These calculated values have been blurred a little, so none is exact

{"compound": "wurtzite gallium nitride", "system": "Mn incorporated on the Ga sublattice paired with a H interstitial defect", "method": "approximate hybrid DFT (HSE06)", "complex binding energy (> 0 is attractive) for E_F at midgap [eV]": 1.09}